Learned estimates of DFT results (not calculations):

According to ML-r2SCAN, Pb3Se2 (R32) has a sunlight absorbed by an opaque piece of 49.3 %.

According to ML-r2SCAN, orthorhombic Ag2AlCu2Hf6Sc (#26) has a sunlight absorbed by an opaque piece of 41.6 %.

At the ML-r2SCAN level, trigonal CuGa5V (#162) shows a sunlight absorbed by an opaque piece of 40.5 %.

At the ML-r2SCAN level, cubic NiTiZn2 (#216) shows a sunlight absorbed by an opaque piece of 46.3 %.

According to ML-r2SCAN, orthorhombic B3NiOs4Pb3Yb (#47) has a sunlight absorbed by an opaque piece of 48.5 %.

At the ML-r2SCAN level, orthorhombic BaIn2Ta2 (#70) shows a sunlight absorbed by an opaque piece of 47.9 %.

According to ML-r2SCAN, rhombohedral PtScY3 (#148) has a sunlight absorbed by an opaque piece of 46.0 %.

According to ML-r2SCAN, tetragonal AuNb2 (#139) has a sunlight absorbed by an opaque piece of 36.5 %.

At the ML-r2SCAN level, rhombohedral Cu3In2Zn (#166) shows a sunlight absorbed by an opaque piece of 23.5 %.

At the ML-r2SCAN level, orthorhombic ErRuSi (#62) shows a sunlight absorbed by an opaque piece of 48.5 %.

According to ML-r2SCAN, cubic Nb6RhSn (#200) has a sunlight absorbed by an opaque piece of 32.7 %.

According to ML-r2SCAN, tetragonal FeNTi2 (#139) has a sunlight absorbed by an opaque piece of 45.2 %.

At the ML-r2SCAN level, triclinic Al9Fe2Ga3SmTl (#1) shows a sunlight absorbed by an opaque piece of 38.8 %.

According to ML-r2SCAN, orthorhombic Cr3V2W (#65) has a sunlight absorbed by an opaque piece of 40.8 %.

At the ML-r2SCAN level, tetragonal Nb2PdSn (#131) shows a sunlight absorbed by an opaque piece of 39.3 %.

According to ML-r2SCAN, tetragonal Bi2LaLi (#129) has a sunlight absorbed by an opaque piece of 50.8 %.